Within ML-DD-RSH-CAM, an O monovacancy in ZnSn₂O₃ (No. 62) (remark: further charges may be stable) is found to have a (+1/0) defect level above the top of the valence band of 0.92 eV. Interstitial Te in TbMnCd₄AgTe₇ (No. 14) was studied in ML-r²SCAN+rVV10 with HSE06 band edges (remark: further charges may be stable; 4f levels left out), where its (+1/0) defect level above the top of the valence band equals 0.26 eV. Interstitial H in In₂MoO₆ (No. 136) was studied in ML-DD-RSH-CAM (remark: further charges may be stable), where its (+1/0) defect level above the top of the valence band equals 2.65 eV. Interstitial O in ZnGeO3 (R3c) was studied in ML-r²SCAN with HSE06 band edges (remark: further charges may be stable), where its (+1/0) defect level above the top of the valence band equals 1.03 eV. Within ML-r²SCAN with HSE06 band edges, a Cr-for-Cd substitution in ordered CdSiAs₀.₅P₁.₅ (No. 5) (remark: further charges may be stable) is found to have a (+1/0) defect level above the top of the valence band of 0.36 eV. Within ML-HSE06, Re on W's site in Sc2WO6 (P2/c) (remark: further charges may be stable) is found to have a (+1/0) defect level above the top of the valence band of 2.67 eV. Within ML-r²SCAN+rVV10 with HSE06 band edges, S on As's site in SrAs2 (C2/c) (remark: further charges may be stable) is found to have a (+1/0) defect level above the top of the valence band of 0.48 eV. Within ML-HSE06, a Sb-for-Ge substitution in GeS₂ (No. 137) (remark: further charges may be stable) is found to have a (+1/0) defect level above the top of the valence band of 1.21 eV. Within ML-r²SCAN+rVV10 with HSE06 band edges, an In-for-Cd substitution in stannite Ag₂CdSnS₄ (remark: further charges may be stable) is found to have a (+1/0) defect level above the top of the valence band of 1.27 eV. Ta on the Ba site in BaTa₂O₆ (No. 12) was studied in ML-DD-RSH-CAM (remark: further charges may be stable), where its (+1/0) defect level above the top of the valence band equals 5.86 eV. Within ML-HSE06, a Si-for-Ga substitution in ordered Sc₀.₂₅Ga₀.₇₅N (No. 8) (remark: further charges may be stable) is found to have a (+1/0) defect level above the top of the valence band of 3.36 eV. Within ML-r²SCAN+rVV10 with HSE06 band edges, an As-for-Se substitution in SrLa₃SbSe₄ (No. 36) (remark: further charges may be stable) is found to have a (+1/0) defect level above the top of the valence band of 0.04 eV. Within ML-r²SCAN+rVV10 with HSE06 band edges, interstitial H in Cu3Bi15S24O (P3121) (remark: further charges may be stable) is found to have a (+1/0) defect level above the top of the valence band of 1.24 eV. Within ML-r²SCAN with HSE06 band edges, Be on the Mg site in MgBe₈P₆ (No. 10) (remark: further charges may be stable) is found to have a (+1/0) defect level above the top of the valence band of 0.01 eV. Within ML-HSE06, Mo on Ta's site in BaTaF7 (Pa-3) (remark: further charges may be stable) is found to have a (+1/0) defect level above the top of the valence band of 3.87 eV. A Si-for-Ga substitution in AgGaS₂ (No. 122) was studied in ML-HSE06 (remark: further charges may be stable), where its (+1/0) defect level above the top of the valence band equals 2.27 eV. Within ML-r²SCAN+rVV10 with HSE06 band edges, a Ga-for-Ge substitution in GeS (No. 62) (remark: further charges may be stable) is found to have a (+1/0) defect level above the top of the valence band of 0.38 eV. A F-for-S substitution in TlBaPS₄ (No. 11) was studied in ML-r²SCAN+rVV10 with HSE06 band edges (remark: further charges may be stable), where its (+1/0) defect level above the top of the valence band equals 1.73 eV. S on the Cd site in CdS (No. 186) was studied in ML-HSE06 (remark: further charges may be stable), where its (+1/0) defect level above the top of the valence band equals 0.78 eV. A C-for-O substitution in TiSi₂Pb₃O₉ (No. 36) was studied in ML-r²SCAN with HSE06 band edges (remark: further charges may be stable), where its (+1/0) defect level above the top of the valence band equals 1.94 eV. Within ML-DD-RSH-CAM, In on Ca's site in Ca3In2As4 (C2/c) (remark: further charges may be stable) is found to have a (+1/0) defect level above the top of the valence band of 0.55 eV. Interstitial Mg in MgHgSe2 (P3m1) was studied in ML-r²SCAN+rVV10 with HSE06 band edges (remark: further charges may be stable), where its (+1/0) defect level above the top of the valence band equals 1.18 eV. Within ML-r²SCAN with HSE06 band edges, a N-for-O substitution in Bi₂Ti₃(PO₄)₆ (No. 146) (remark: further charges may be stable) is found to have a (+1/0) defect level above the top of the valence band of 0.90 eV. Interstitial K in K₄SrAs₂ (No. 166) was studied in ML-DD-RSH-CAM (remark: further charges may be stable), where its (+1/0) defect level above the top of the valence band equals 1.74 eV.